Machine-learning estimates, not calculations

| Crystal | Case | Theory | Remark | Ε(0/-1) − E_V [eV] |
|---|---|---|---|---|
| monoclinic HfO2 | complex of B in place of one Hf atom and Sr in place of one Hf atom | surrogate HSE06 | shallow levels aren't counted | 0.85 |